Surrogate-model predictions for known or invented materials:

With ML-r2SCAN+rVV10, we obtain for Mn2Co2CuAgSe6 (No. 148) a predicted energy band gap of 0.00 eV.
Calculations on the (110) surface of Ra2BeO3 (Cmc21) (from the bulk band edges) with ML-hybrid DFT (HSE06) yield an IP of 3.78 eV.
Calculations on Ba2Ca2GeB2O12 (No. 146) with ML-DFT (r2SCAN) yield a m_h* of 9.1 m_0.
Calculations on monolayer SnSe2 on Ti2CCl2 with ML-r2SCAN+rVV10 with HSE06 band edges (remark: this method failed a lab check) yield an n-type SBH of 0.20 eV.
Calculations on a neutral vacancy on the Co sublattice in SrAlGa7Co4Ag8 (No. 46) (μ_Co at the Co-rich limit) with ML-DFT (r2SCAN) yield a ΔE_f of 0.42 eV.
Calculations on LiTh7Ga7Fe8H16 (P6/mmm) with ML-DFT (r2SCAN) yield a shear elastic modulus of 51 GPa.
Calculations on the (0001) face of Cd2InGa3F12 (No. 194) (from the bulk band edges) with ML-hybrid DFT (HSE06) yield an IP of 6.79 eV.
With ML-DFT (r2SCAN), we obtain for amorphous Cu83Ti17 (remark: a learned potential made the glass; the modulus is about 15% above a fully relaxed glass's) a Young's modulus (Y) of 96 GPa.